At the ML model of the study of adsorption in HSE06 (starting from r²SCAN's structures) level, the (102) surface of Mg5CBi2 (P-4m2) shows an adsorption energy of HCOO by HSE06 of -2.75 eV.
According to ML-r²SCAN, a (110) slab of ZrGeBi (P4/nmm, tetragonal) has an adsorption energy of H by r2SCAN of -0.40 eV.
According to an ML model of the study of adsorption in HSE06+D4 (starting from r²SCAN's structures), a (102) slab of CaAg₂TiS₄ (I-42m, tetragonal) has an adsorption energy of H by HSE06+D4 of 0.26 eV.
At the ML-RPBE level, a (111) slab of MoFeGa₂ (Amm2, orthorhombic) shows an adsorption energy of CO by RPBE of -1.55 eV.
According to an ML model of the study of adsorption in HSE06 (starting from r²SCAN's structures), a (010) slab of Ni₃Pd (Pnma, orthorhombic) has an adsorption energy of CO by HSE06 of -1.72 eV.
At the ML-r²SCAN level, a (001) slab of CuCoSe₄ (P2/m, monoclinic) shows an adsorption energy of HCOO by r2SCAN of -0.44 eV.
According to ML-RPBE, the (010) surface of Y3CSe2 (Immm) has an adsorption energy of H by RPBE of -0.39 eV.
At the ML model of the study of adsorption in HSE06+D4 (starting from r²SCAN's structures) level, a (10-10) slab of Rh₃Ni (P6₃/mmc, hexagonal) shows an adsorption energy of H2O by HSE06+D4 of -0.59 eV.
At the ML-RPBE level, a (101) slab of Rh₃ScAu₂ (P2₁/m, monoclinic) shows an adsorption energy of H by RPBE of -0.50 eV.
According to an ML model of the study of adsorption in HSE06 (starting from r²SCAN's structures), the (010) surface of WCaSi (Fdd2) has an adsorption energy of H by HSE06 of -1.05 eV.
According to an ML model of the study of adsorption in HSE06 (starting from r²SCAN's structures), a (001) slab of Y₃Al₃Ge₂ (Cmcm, orthorhombic) has an adsorption energy of N by HSE06 of -1.47 eV.
According to ML-RPBE, a (201) slab of HfP₂Se₇ (C2, monoclinic) has an adsorption energy of CO by RPBE of -0.22 eV.
According to an ML model of the study of adsorption in HSE06 (starting from r²SCAN's structures), the (110) surface of MgSnAs2 (I-42d) has an adsorption energy of H by HSE06 of -0.06 eV.
According to ML-RPBE, a (100) slab of LuScSb₂ (I4₁/amd, tetragonal) has an adsorption energy of H by RPBE of 0.75 eV.
At the ML model of the study of adsorption in HSE06 (starting from r²SCAN's structures) level, a (11-1) slab of K₂NaYCl₆ (P2₁/c, monoclinic) shows an adsorption energy of CH3 by HSE06 of 2.00 eV.
According to ML-r²SCAN, a (111) slab of RhInGa (F-43m, cubic) has an adsorption energy of C by r2SCAN of 3.89 eV.